Wherever a method is named below, the value is a machine-learned estimate of what it would give, not a calculation or measurement. Some random noise has been added.

Our ML-predicted r2SCAN+rVV10 estimate of the interfacial work of separation for CuZn(110) deposited over an amount of O equivalent to 0.62 ML on Sr2TiO4(001) (K2NiF4 structure) (remark: this method failed a lab check: a work of adhesion's change between two substrates) is about 1.0 J/m2.
The ML-predicted r2SCAN value of the relaxed work of separation (cost per unit area of detaching the film, with the impurity on the more favourable face) for W(110) in contact with rock salt-type NbN(110) across an interface containing 9.7 atoms of O per square nanometre (remark: not checked against measurements) is 1.1 J/m².
If you need the interfacial work of separation (both surfaces relaxed, impurity retained by the one that binds it more strongly) for Pt(111) bonded to fluorite-type CaF2(111) with F at a coverage of 0.92 ML in between (remark: this method failed a lab check: a work of adhesion's change between two substrates), ML-predicted r2SCAN+rVV10 gives 0.47 J/m².
ML-predicted r2SCAN predicts the impurity-modified work of separation for the Ni(001)/VC(001) (rock salt structure) boundary decorated with 1.3e15 C atoms per square centimetre (remark: not checked against measurements) to be 1.8 J/m2.
In this work, the work of separation for the interface between In(101) and C-ended WC(0001) (tungsten carbide structure) containing 3.0 atoms/nm² of C (remark: not checked against measurements) at the ML-predicted r2SCAN level is 1.79 J/m2.
We consider the CuAu(101)/TiSi2(010) (C49 structure) junction incorporating 2.4e14 atoms/cm² of C (remark: this method has passed no lab check, and failed one on pairs that react), for which the ML-predicted r2SCAN+rVV10 film-substrate work of separation (including relaxation, with the impurity remaining on the surface where it is more stable) is 2.4 J/m².
For the In(101)/Mo-ended CuAl2-type Mo2B(001) junction incorporating N impurities at 1.4e15 cm⁻² (remark: not checked against measurements), the ML-predicted r2SCAN film-substrate work of separation (including relaxation, with the impurity remaining on the surface where it is more stable) is 1.1 J/m2.
The ML-predicted r2SCAN+rVV10 value of the relaxed work of separation for the Ca(001)/aluminium diboride-type ScB2(10-11) interface with 11.1 atoms of H per square nanometre (remark: this method has passed no lab check, and failed one on pairs that react) is about 1.56 J/m2.
The ML-predicted r2SCAN functional places the relaxed separation work for Ni(001)/LiTaO3(11-20) (lithium niobate structure) with an amount of C equivalent to 0.21 ML between film and substrate (remark: not checked against measurements) at 0.6 J/m2.
